Q: What does ML-r²SCAN+rVV10 give for Mg3Mn3Te2Cl20 (P21)?
A: The average electron effective mass is 8.1 m_e.

Q: What does ML-r²SCAN+rVV10 give for Rb$_2$PbS$_2$ (P2$_1$/c)?
A: The average electron effective mass is 0.83 m_e.

Q: What does ML-r2SCAN meta-GGA give for Mg4AuTi5O16 (P1)?
A: The average electron effective mass is 11.4 m_e.

Task: estimate the ML-r2SCAN meta-GGA result for AgScW$_2$O$_8$ (C2/c).
Answer: average electron effective mass 2.47 m_e

Task: estimate the ML-r²SCAN+U result for Fe$_2$In$_3$VO$_9$ (P6$_3$mc).
Answer: average electron effective mass 3.0 m_e

Q: What does ML-r2SCAN meta-GGA give for Ce6P2S3N4 (Pc)?
A: The average electron effective mass is 15.8 m_e.

Q: What does ML-r2SCAN meta-GGA give for CdGeMoO6 (P4/mmm)?
A: The average electron effective mass is 0.62 m_e.

Task: estimate the ML-r2SCAN meta-GGA result for Rb$_3$InO$_3$ (C2/m).
Answer: average electron effective mass 0.41 m_e

Task: estimate the ML-r²SCAN+rVV10 result for Sn$_6$Ge$_3$MoW$_2$Se$_{18}$ (P1).
Answer: average electron effective mass 1.94 m_e

Task: estimate the ML-r2SCAN meta-GGA result for monoclinic Cs₃RuF₆ (No. 12).
Answer: average electron effective mass 27.6 m_e

Q: What does ML-r²SCAN+rVV10 give for RbLuGeS$_3$ (P2$_1$/m)?
A: The average electron effective mass is 0.48 m_e.

Q: What does ML-r²SCAN+U give for K$_2$BiPuO$_6$ (Fm-3m)?
A: The average electron effective mass is 7.6 m_e.

Task: estimate the ML-r2SCAN meta-GGA result for TlGa$_{26}$As$_{27}$ (F-43m).
Answer: average electron effective mass 0.057 m_e

Task: estimate the ML-r2SCAN meta-GGA result for Ca$_2$InSbO$_6$ (C2/m).
Answer: average electron effective mass 0.38 m_e

Task: estimate the ML-r²SCAN+U+rVV10 result for Rb$_4$W$_2$Br$_8$ClF$_3$ (C2/m).
Answer: average electron effective mass 16.9 m_e

Q: What does ML-r²SCAN+rVV10 give for RaAg$_2$GeSSe$_3$ (Cm)?
A: The average electron effective mass is 0.203 m_e.